Within ML-HSE06 with spin–orbit coupling, the interface of InAlP (75% In) with In$_{0.6875}$Ga$_{0.3125}$P$_{0.5625}$Sb$_{0.4375}$, (001) orientation, at the in-plane lattice constant of InP (remark: this method failed a lab check) is found to have a valence band lineup (first layer measured from the second layer) of -0.83 eV.